Surrogate-model predictions

When substitutional N on the O site complexed with a Hf interstitial (N_O–Hf_i) in monoclinic HfO2 is calculated with ML-predicted HSE06 hybrid DFT, the E_bind (neutral pair from neutral constituents, positive means attraction) is 3.95 eV.